The following values are all machine-learning estimates of the named functional's results, rather than calculations or measurements. Some random noise has been added.

The estimated r2SCAN value of the segregation energy (energy change on moving the dopant from inside the semiconductor to its most stable interface site) for the B_i defect where RhGa meets Si(111) (remark: an idealized interface) is -2.0 eV.
The estimated r2SCAN value of the segregation energy (final minus initial energy as the dopant leaves the semiconductor interior for the best interface site) for a substitutional sulfur atom at the interface between Zn and SiGe(110) (remark: an idealized interface) is about -2.2 eV.
The bulk-to-interface transfer energy (dopant energy at the best interface site minus that in the semiconductor) for a single selenium atom replacing Si at the junction of RhGe and Si(100) (remark: an idealized interface), according to estimated r2SCAN, is about -1.97 eV.
The value we adopt for the estimated r2SCAN segregation energy per atom (most stable interface position minus a position inside the semiconductor) of an extra lithium atom between lattice sites at the boundary between Ge(100) and a film of Ru (remark: an idealized interface) is -0.5 eV.
At the estimated r2SCAN level, the segregation energy per dopant atom for the Sc_i defect sitting between the Sb (arsenic type) film and the Si(100) surface (remark: an idealized interface) is -2.2 eV.
The estimated r2SCAN prediction for the dopant segregation energy (best interface site relative to the semiconductor interior, negative if the interface is preferred) of an extra vanadium atom between lattice sites at the Ta<sub>3</sub>Sn/Si(111) interface (remark: an idealized interface) is about -2.6 eV.
With the estimated r2SCAN functional, the segregation energy per dopant atom for antimony at a site normally held by Si where HfGe<sub>2</sub> (C49) meets Si(100) (remark: an idealized interface) works out to -0.97 eV.
The estimated r2SCAN value of the bulk-to-interface segregation energy for the Co_i defect placed at the LaSi-on-Ge(100) interface (remark: an idealized interface) is about -1.82 eV.
Entry for nitrogen on the Si sublattice located at the SiGe(100)/amorphous Ti<sub>0.6</sub>Zn<sub>0.4</sub>O<sub>1.6</sub> boundary (remark: an idealized interface; a learned potential made the glass): estimated r2SCAN dopant segregation energy = -1.7 eV.
The value we adopt for the estimated r2SCAN segregation energy of a single beryllium atom replacing Ge at an interface site in the amorphous Al<sub>0.8</sub>Y<sub>0.2</sub>O<sub>1.5</sub>/Ge(100) stack (remark: an idealized interface; a learned potential made the glass) is about -2.7 eV.
Question: For a single indium atom replacing Ge at the LaPb<sub>3</sub> (relaxed from COD 1538830)/Ge(100) interface (remark: an idealized interface), what is the dopant segregation energy (best interface site relative to the semiconductor interior, negative if the interface is preferred) in estimated r2SCAN? Answer: -1.1 eV.
In this work, the best-site segregation energy for one chromium atom in an interstitial position sitting between the Ga film and the Ge(100) surface (remark: an idealized interface) at the estimated r2SCAN level is about -2.2 eV.
With estimated r2SCAN, the segregation energy per dopant atom for the Hf_i defect located at the Si(110)/Be boundary (remark: an idealized interface) is -2.7 eV.
For substitutional carbon at the boundary between Si(110) and a film of Nb<sub>3</sub>Sn (remark: an idealized interface), the segregation energy at the estimated r2SCAN level of theory is -1.4 eV.
For an interstitial scandium atom at the interface of amorphous SnO<sub>2</sub> on Si(100) (remark: an idealized interface; a learned potential made the glass), estimated r2SCAN gives the minimum segregation energy (interface minus semiconductor interior, at the most favourable site) as -5.0 eV.
